Machine-learning estimates, not calculations

## silicon, first-neighbour pair formed by Te at a site normally held by Si and the Cr interstitial
ML-HSE06 results
energy released by the reaction Te_Si(+1) + Cr_i(+1) → Te_Si–Cr_i(+2): 0.17 eV

## rock-salt MgO, Fe on Mg's site next to interstitial Cu
surrogate HSE06 results
binding energy (positive if they attract) (Fe_Mg(+1) + Cu_i(+1) → Fe_Mg–Cu_i(+2)): -0.12 eV

## α-quartz SiO2, As substituting for O next to N replacing an O atom
ML-predicted HSE06 results
fixed-charge binding energy (q = 0): 2.11 eV

## monoclinic Ga2O3, Ba on Ga's site next to Ti on Ga's site
estimated HSE06 results
complex binding energy with E_F at the conduction band's bottom: 0.06 eV

## α-Al2O3, complex of Fe occupying one Al site and one Ni atom in place of a host Al atom at nearest-neighbour separation
estimated HSE06 results
Fermi-level-dependent binding energy at the conduction band's bottom: -0.94 eV

## monoclinic HfO2, I on O's site next to Nb on Hf's site
ML-estimated HSE06 results
charge-conserving binding energy for I_O(+1) + Nb_Hf(+1) → I_O–Nb_Hf(+2): 0.07 eV

## wurtzite ZnO, As on Zn's site next to F on O's site
ML-HSE06 results
Fermi-level-dependent binding energy at mid-gap: -0.46 eV

## alpha-SnO, nearest-neighbour configuration of Nb at a site normally held by Sn and the As_O substitutional defect
ML-HSE06 results
binding energy of the 0 complex: 0.52 eV

## wurtzite GaN, C on N's site next to F on N's site
estimated HSE06 results
E_B (neutral): 2.5 eV

## 4H-SiC, nearest-neighbor pair of a Be_i interstitial and B in place of one C atom
ML-predicted HSE06 results
binding energy for E_F pinned at the conduction band's bottom: 0.4 eV

## wurtzite AlN (P63mc), Cl at a N site next to substitutional Sn on the Al sublattice
ML-predicted HSE06 results
energy released by the reaction Cl_N(+1) + Sn_Al(-1) → Cl_N–Sn_Al(0): 1.79 eV

## cubic BN, nearest-neighbour configuration of a single Be atom replacing B and the Cl-on-N substitution
ML-predicted HSE06 results
reaction energy gain for Be_B(-1) + Cl_N(0) → Be_B–Cl_N(-1): 0.88 eV

## zinc-blende GaP, complex of one Y atom in place of a host Ga atom and a single Na interstitial at nearest-neighbour separation
surrogate HSE06 results
binding energy of the complex formed via Y_Ga(0) + Na_i(+1) → Y_Ga–Na_i(+1): 0.13 eV

## monoclinic ZrO2, Ga on Zr's site next to interstitial Cu
surrogate HSE06 results
fixed-charge binding energy (q = +2): 1.11 eV

## CuAu-I ordered InGaAs2 (P-4m2), nearest-neighbour configuration of Te on the As sublattice and Al on the In sublattice, an ordered alloy
ML-HSE06 results
binding energy at E_F = mid-gap: -0.04 eV

## rutile GeO2, Fe_Ge-Ta_Ge pair
surrogate HSE06 results
fixed-charge binding energy for Fe_Ge(+1) + Ta_Ge(+1) → Fe_Ge–Ta_Ge(+2): -0.11 eV

## rutile SnO2, K on Sn's site next to Li on Sn's site
surrogate HSE06 results
binding energy (positive if they attract) (K_Sn(-3) + Li_Sn(-3) → K_Sn–Li_Sn(-6)): -2.2 eV

## hexagonal La2O3, C on La's site next to Sr on La's site
ML-estimated HSE06 results
binding energy (positive if they attract) (C_La(-5) + Sr_La(-1) → C_La–Sr_La(-6)): -0.35 eV

## diamond (C), complex of As substituting for C and a Cr atom at an interstitial site
ML-HSE06 results
binding energy associated with As_C(+1) + Cr_i(-1) → As_C–Cr_i(0): 2.74 eV

## ZrSiO4 (I41/amd), La_Zr-Zn_Zr pair
ML-HSE06 results
stabilization energy of the pair in La_Zr(0) + Zn_Zr(0) → La_Zr–Zn_Zr(0): 0.88 eV

## beta-Si3N4 (P63/m), first-neighbour pair formed by the K-on-Si substitution and Na at an interstitial site
estimated HSE06 results
energy gain upon K_Si(-1) + Na_i(+1) → K_Si–Na_i(0): 1.49 eV

## HfZrO4 (Pc), Hf vacancy next to a Co interstitial, an ordered alloy
ML-estimated HSE06 results
complex binding energy, v_Hf(-4) + Co_i(+2) → v_Hf–Co_i(-2): 3.49 eV

## diamond-cubic Ge (Fd-3m), Cl interstitial beside interstitial Cl
ML-HSE06 results
binding energy associated with Cl_i(0) + Cl_i(0) → Cl_i–Cl_i(0): 1.04 eV